# Surrogate-model predictions for possibly hypothetical materials

Task: estimate the ML-DFT (r2SCAN) result for scandium on top of InAlP2 (110).
Answer: interface energy -2.9 J m-2

Task: estimate the ML-DFT (r2SCAN) result for a (10-2)-oriented surface of AuCa6Ga (P21/m).
Answer: surface formation energy 0.6 J m-2

Q: What does ML-hybrid DFT (HSE06) give for Ga4N20SiSn3Ti8 (P21/m)?
A: The estimated E_gap is 1.4 eV.

Q: What does ML-r2SCAN+U and HSE06 give for Ba2ClF7MnNi (P21/m)?
A: The ε(0) is 11.

Task: estimate the ML-r2SCAN with HSE06's shift result for non-crystalline Bi2O3-La2O3-BaO (29.1 mol% Bi2O3 and 28.3 mol% La2O3, balance BaO) (remark: a learned potential made the glass; this method failed a lab check).
Answer: estimated Tauc band gap 3.3 eV

Task: estimate the ML-DFT (r2SCAN) result for NaFe4Ni4Sn7W4O32 (Pmmm).
Answer: E_form -1.7 eV atom⁻¹

Q: What does ML-DFT (r2SCAN) give for CaCu3F12Na4O (P-1)?
A: The E_form is -2.5 eV atom⁻¹.

Q: What does ML-r2SCAN+rVV10 with HSE06 band edges give for Pb(111) on MgAl2O4(001) (spinel structure)?
A: The electron barrier height is 3.1 eV.

Q: What does ML-r2SCAN+rVV10 with HSE06 band edges give for the point defect Mg(Pr) in NaPrTe2 (Fd-3m) (remark: further charges may be stable; 4f levels left out)?
A: The (+1/0) level relative to the valence band maximum is 0.2 eV.

Task: estimate the ML-r2SCAN+rVV10 result for C4H10CdN6OS2 (P2/c).
Answer: incompressibility 18 GPa

Task: estimate the ML-DFT (r2SCAN) result for Ti4WCo3 (P4/mmm).
Answer: incompressibility 167 GPa

Q: What does ML-r2SCAN+rVV10 give for Bi2Mg2RbTl (P4mm)?
A: The hole effective mass is 0.4 m₀.

Q: What does ML-DFT (r2SCAN) give for Ga3In3Y4Zn2 (Imm2)?
A: The estimated E_gap is 0.0 eV.

Q: What does ML-DFT (r2SCAN) give for Tc in Cu at 450 K?
A: The GB segregation free energy is -0.3 eV.

Task: estimate the ML-DFT (r2SCAN) result for BaAuInSn2 (I4mm).
Answer: estimated E_gap 0.0 eV

Task: estimate the ML-DFT (r2SCAN) result for Ga3V7 (C2/m).
Answer: estimated E_gap 0.0 eV

Q: What does ML-r2SCAN, quasi-harmonic to first order give for Al2CoFeHf2Ir2 (P-4m2)?
A: The direction-averaged linear expansion coefficient αL(300 K) computed with the r2SCAN functional is 7 ppm/K.

Q: What does ML-DFT (r2SCAN) give for Fe8Hf2NbZr (P3m1)?
A: The estimated E_gap is 0.0 eV.

Task: estimate the ML-r2SCAN+rVV10 with HSE06 band edges result for zinc (0001)/beryllium oxide (11−20).
Answer: electron barrier height 4.6 eV

Task: estimate the ML-DFT (r2SCAN) result for Ba2Hf7O16 (R-3) (absolute temperature 300 K).
Answer: lattice contribution to thermal conductivity in the isotopically pure limit 5 W/(m K)

Q: What does ML-r2SCAN+rVV10 give for Ga6GdMnRbSe9Te3 (P-1) (absolute temperature 300 K)?
A: The lattice contribution to thermal conductivity in the isotopically pure limit is 0.7 W/(m K).

Q: What does ML-DFT (r2SCAN) give for the (10-14) surface of Rh3Os4 (R-3m)?
A: The surface formation energy is 2.9 J m-2.

Q: What does ML-DFT (r2SCAN) give for a dilute Co impurity in body-centered cubic Zn?
A: The impurity solution energy relative to its pure element is 0.3 eV.

Q: What does ML-r2SCAN with HSE06 band edges give for YB12 on Si(001), with segregated In (remark: this method failed a lab check)?
A: The electron barrier height is 0.4 eV.